* amorphous Ba–Mg–Zn alloy (51 at.% Ba, 32 at.% Mg and 17 at.% Zn): ML-r2SCAN+rVV10 (remark: a learned potential made the glass) Young's modulus 19.3 GPa